Machine-learning estimates, not calculations

## cubic diamond (carbon), Ge$_\text{C}$–Fe$_\text{i}$ pair
ML-predicted DFT-HSE06 results
association energy (neutral pair from neutral constituents, > 0 is attractive): 0.32 eV

## h-boron nitride in P6$_{3}$/mmc, No. 194, Cl$_\text{N}$–Re$_\text{B}$ pair
estimated DFT-HSE06 results
association energy ((Cl$_\text{N}$–Re$_\text{B}$)$^{4+}$ formed from Cl$_\text{N}^{2+}$ + Re$_\text{B}^{2+}$, > 0 is attractive): -2.33 eV

## 2H-WS2 in P63/mmc, Mn on W's site next to interstitial H
surrogate DFT-HSE06 results
association energy ((Mn$_\text{W}$–H$_\text{i}$)$^{+}$ formed from Mn$_\text{W}^{0}$ + H$_\text{i}^{+}$, > 0 is attractive): 0.27 eV

## GaN (gallium nitride), Sn$_\text{Ga}$–N$_\text{i}$ pair
ML-estimated DFT-HSE06 results
association energy ((Sn$_\text{Ga}$–N$_\text{i}$)$^{2+}$ formed from Sn$_\text{Ga}^{+}$ + N$_\text{i}^{+}$, > 0 is attractive): -0.98 eV

## beta-gallium oxide, Mo$_\text{Ga}$–P$_\text{O}$ pair
estimated DFT-HSE06 results
association energy ((Mo$_\text{Ga}$–P$_\text{O}$)$^{5+}$ formed from Mo$_\text{Ga}^{2+}$ + P$_\text{O}^{3+}$, > 0 is attractive): -1.24 eV

## α-alumina in R$\bar{3}$c, No. 167, Cl$_\text{i}$–Li$_\text{i}$ pair
ML-predicted DFT-HSE06 results
association energy ((Cl$_\text{i}$–Li$_\text{i}$)$^{+}$ formed from Cl$_\text{i}^{0}$ + Li$_\text{i}^{+}$, > 0 is attractive): 0.38 eV

## Ge (germanium), V$_\text{Ge}$–Cl$_\text{i}$ pair
surrogate DFT-HSE06 results
association energy (neutral pair from neutral constituents, > 0 is attractive): 2.54 eV

## wurtzite AlN in P63mc, Se on N's site next to interstitial O
estimated DFT-HSE06 results
association energy ((Se$_\text{N}$–O$_\text{i}$)$^{4+}$ formed from Se$_\text{N}^{3+}$ + O$_\text{i}^{+}$, > 0 is attractive): 0.53 eV

## 2H-MoS2 in P63/mmc, Al on Mo's site next to P on S's site
ML-predicted DFT-HSE06 results
association energy ((Al$_\text{Mo}$–P$_\text{S}$)$^{-}$ formed from Al$_\text{Mo}^{-}$ + P$_\text{S}^{-}$ + h⁺, > 0 is attractive): 0.29 eV

## CuAu-type In$_{0.5}$Ga$_{0.5}$As, W$_\text{Ga}$–K$_\text{i}$ pair, ordered alloy
surrogate DFT-HSE06 results
association energy (Fermi level in the middle of the gap, > 0 is attractive): -0.2 eV

## zinc blende Si$_{0.5}$Ge$_{0.5}$, O$_\text{Si}$–K$_\text{i}$ pair, ordered alloy
surrogate DFT-HSE06 results
association energy (neutral pair from neutral constituents, > 0 is attractive): 1.37 eV

## 2H-tungsten diselenide, Fe$_\text{W}$–Nb$_\text{W}$ pair
ML-estimated DFT-HSE06 results
association energy (Fermi level in the middle of the gap, > 0 is attractive): -0.07 eV